ML estimates for known or invented materials (not calculations).

ML-r²SCAN predicts that GaP (001) covered by WC has an interfacial energy of 2.39 J/m2.